Predictions of a model fitted to DFT (not calculations)

When a (110)-oriented surface of monoclinic Cd₃(BSe₃)₂ [Pc] is calculated with ML-r2SCAN meta-GGA, the surface energy per unit area is 0.29 J m-2.

When a neutral Al-site vacancy (V_Al) in monoclinic Mg₃Co₂Al₇ [C2/c] (Al-rich) is calculated with ML-r2SCAN meta-GGA, the formation enthalpy is 1.43 eV.

We ran ML-r²SCAN with HSE06 band edges on Ni2Si on SiGe(110) (remark: this method failed a lab check) and found that its φBn is 0.64 eV.

When a W-site vacancy (V_W) in tetragonal In₂WO₆ [P4₂/mnm] is calculated with ML-r²SCAN with HSE06 band edges (remark: further charges may be stable), the (1+/0) donor level above the valence band is 1.43 eV.